Fr2TiF6 (10-11) surface (P63mc) | ML-r²SCAN | surface energy 0.19 J/m²
Pd3Y2S2 (C2/m), (110) surface | an ML model of the study of adsorption in HSE06+D4 (starting from r2SCAN's structures) | adsorption energy of H by HSE06+D4 -0.48 eV
Sc3ZnSb2 (P-3m1) | ML-r²SCAN | plasma frequency 2.71 eV
ordered Sn0.25Si0.75 (Pmna) | ML-r²SCAN | estimated band gap 0.19 eV
a-In2Zn2O5/GaN | ML-r2SCAN with hybrid band edges (remark: a learned potential made the glass; this method failed a lab check) | electron barrier -1.53 eV
Cu (Fm-3m), dilute Rh solute | ML-r²SCAN | heat of solution from its element 0.00 eV
Tm2Nb3CuO12 (C2/m) | ML-r2SCANh | static permittivity 27.5
Ta8ReSb4As4Pd (I4/m) | ML-DFT-LDA | shear modulus 68 GPa
In2Si2O7 (indium disilicate) (C2/m), P-for-Si substitution (P_Si), Δμ at the growth limit of lowest defect ΔHf | ML-r2SCAN with HSE06 band edges (remark: further charges may be stable) | formation energy with Fermi level in mid gap -0.92 eV
amorphous Al73Zn10B10Ba7 oxide | ML-r²SCAN (remark: a learned potential made the glass) | static dielectric constant 8.7
Ca3Ti on amorphous ZrO2 | ML-r²SCAN (remark: a learned potential made the glass) | unrelaxed work of separation 3.68 J/m²
PbTiO3/Ba0.5Ca0.5SnO3 on La0.5Y0.5ScO3(001) | an ML model of a dielectric-dependent hybrid+SOC (remark: this method failed a lab check) | electron barrier from the first layer into the second 0.03 eV
Zn2SiB2O7 (110) surface (P-421m), from the bulk band edges | ML-r²SCAN | ionization potential 7.84 eV
CdZn2BeO4 (I-42m) | ML-r²SCAN | bulk modulus 153 GPa
MgI2 (P-3m1) | ML-r2SCAN+rVV10, without spin-orbit coupling, over all directions | mean electron mass 0.53 electron masses
rhombohedral Bi (01-15) deposited on orthorhombic SrZnO2 (001) | ML-r2SCAN+rVV10 (remark: this method failed a lab check) | work of separation 0.55 J/m²
Ca2BaO3 (Pnma), vacancy on the Ca sublattice (V_Ca), Δμ at the growth limit of lowest defect ΔHf | ML-r2SCAN with HSE06 band edges (remark: further charges may be stable) | formation energy with Fermi level in mid gap 0.15 eV
In13As14Sn2P27 (R3) | ML-r2SCANh | estimated band gap 0.77 eV
YNb2O6 (C2/m) | ML-HSE | electronic permittivity 5.43
Ce3Th2Al40Fe6Pd4 (P-6m2) | ML-r2SCAN+rVV10 (remark: without LO-TO splitting) | top optical phonon 432 cm⁻¹
KAl2SbO6 (Pnma) | ML-HSE | estimated band gap 5.12 eV
Pt3Lu on a-HfO2 | ML-r²SCAN (remark: a learned potential made the glass; this method failed a lab check) | effective work function 4.44 eV
Cd4BeS5 (I-4m2), interstitial S | ML-r2SCAN with HSE06 band edges (remark: further charges may be stable) | transition level above valence band (0/-1) 2.21 eV
monolayer WSSe (S side down) on Fe(110) | ML-r2SCAN+rVV10 with HSE06 band edges (remark: this method failed a lab check) | electron barrier 0.64 eV